Estimated by a model fitted to DFT

CoSi₂(110) with a Ti₃Ge(101) overlayer | ML-predicted r2SCAN+rVV10 | W_sep: 3.7 J/m^2
tetragonal MoO₂(101) with a Ti₃Al(0001) overlayer | ML-predicted r2SCAN+rVV10 | W_sep: 4.4 J/m^2
Ag(111) on MoN(0001) (δ-MoN structure) | ML-predicted r2SCAN+rVV10 (remark: this method has passed no lab check, and failed one on pairs that react) | W_sep: 1.8 J/m^2
Cu₃Sn(001) with an YbIn(110) overlayer | ML-predicted r2SCAN+rVV10 | W_sep: 2 J/m^2